Estimated by a model fitted to DFT

Q: What does ML-estimated r2SCAN+rVV10 give for orthorhombic TiGe<sub>2</sub>(111) on trigonal Ti<sub>2</sub>O(0001)?
A: The work of separation is 3.7 J/m².

Task: estimate the ML-estimated r2SCAN+rVV10 result for fcc Al(111) on trigonal Ag<sub>2</sub>F(01-11).
Answer: work of separation 2 J/m²

Q: What does ML-estimated r2SCAN+rVV10 give for Pnma NiSi(111) on F-43m TaRuSb(100) (remark: this method failed a lab check: work of separation)?
A: The work of separation is 3.1 J/m².

Q: What does ML-estimated r2SCAN+rVV10 give for Sr(001) in contact with B-terminated MoB<sub>2</sub>(0001) (remark: this method has passed no lab check, and failed one on pairs that react)?
A: The work of separation is 2.6 J/m².

Task: estimate the ML-estimated r2SCAN+rVV10 result for orthorhombic PtSi(011) on hexagonal YB<sub>2</sub>(11-20).
Answer: work of separation 3 J/m²

Task: estimate the ML-estimated r2SCAN+rVV10 result for cubic HoTl(111) on ZrSi2-type HfGe<sub>2</sub>(010).
Answer: work of separation 2.3 J/m²

Q: What does ML-estimated r2SCAN+rVV10 give for orthorhombic Ti<sub>3</sub>B<sub>4</sub>(001) on rhombohedral SrCN<sub>2</sub>(11-20) (remark: this method failed a lab check: work of separation)?
A: The work of separation is 1.2 J/m².

Q: What does ML-estimated r2SCAN+rVV10 give for hexagonal Ti<sub>3</sub>Se<sub>4</sub>(10-10) on cubic La(111)?
A: The work of separation is 2 J/m².

Task: estimate the ML-estimated r2SCAN+rVV10 result for tetragonal Ba<sub>2</sub>ZnN<sub>2</sub>(110) on trigonal Mg<sub>3</sub>Nb<sub>6</sub>O<sub>11</sub>(01-12).
Answer: work of separation 2 J/m²

Task: estimate the ML-estimated r2SCAN+rVV10 result for C15 HfMo<sub>2</sub>(100) on rhombohedral Sb(0001).
Answer: work of separation 2.8 J/m²

Q: What does ML-estimated r2SCAN+rVV10 give for Pm-3n Nb3Sn(110) on Pmc21 AlGaN2(100) [wurtzite (11-20)] (remark: this method failed a lab check: work of separation)?
A: The work of separation is 3.3 J/m².

Q: What does ML-estimated r2SCAN+rVV10 give for cubic CoAl(110) on cubic ScAl<sub>3</sub>(111)?
A: The work of separation is 3.3 J/m².

Task: estimate the ML-estimated r2SCAN+rVV10 result for orthorhombic ScGe(111) on orthorhombic SiS<sub>2</sub>(110) (remark: this method failed a lab check: work of separation).
Answer: work of separation 0.4 J/m²

Q: What does ML-estimated r2SCAN+rVV10 give for I4/mmm In(001) on P213 FeSi(100) (remark: this method failed a lab check: work of separation)?
A: The work of separation is 2.3 J/m².

Q: What does ML-estimated r2SCAN+rVV10 give for Pm-3m LaMg(110) on Fm-3m Ir(110)?
A: The work of separation is 4.6 J/m².

Task: estimate the ML-estimated r2SCAN+rVV10 result for bcc K(110) on rhombohedral KLaS<sub>2</sub>(10-14) (remark: this method failed a lab check: work of separation).
Answer: work of separation 0.3 J/m²

Task: estimate the ML-estimated r2SCAN+rVV10 result for orthorhombic Mo<sub>2</sub>C(010) on tetragonal MgF<sub>2</sub>(110) (remark: this method failed a lab check: work of separation).
Answer: work of separation 0.9 J/m²

Task: estimate the ML-estimated r2SCAN+rVV10 result for P-3m1 SnSe2(0001) on P-421m BaTe3(100).
Answer: work of separation 0.2 J/m²

Q: What does ML-estimated r2SCAN+rVV10 give for I-4 Ni3P(100) on Pm-3m SrMg(110)?
A: The work of separation is 2.4 J/m².

Task: estimate the ML-estimated r2SCAN+rVV10 result for R32 Ni3S2(10-11) on R-3m SmSI(0001) (remark: this method failed a lab check: work of separation).
Answer: work of separation 0.3 J/m²

Task: estimate the ML-estimated r2SCAN+rVV10 result for monoclinic Co<sub>2</sub>Al<sub>9</sub>(101) on rhombohedral NaScO<sub>2</sub>(0001) (remark: this method failed a lab check: work of separation).
Answer: work of separation 1.4 J/m²

Q: What does ML-estimated r2SCAN+rVV10 give for cubic LuRh<sub>2</sub>(110) on trigonal Sb<sub>2</sub>Te(0001)?
A: The work of separation is 2.4 J/m².

Q: What does ML-estimated r2SCAN+rVV10 give for hexagonal VB<sub>2</sub>(10-11) on tetragonal ZrAl<sub>3</sub>(001)?
A: The work of separation is 3.3 J/m².

Q: What does ML-estimated r2SCAN+rVV10 give for CsCl-type TmTl(110) on antifluorite Na<sub>2</sub>O(110) (remark: this method failed a lab check: work of separation)?
A: The work of separation is 1.9 J/m².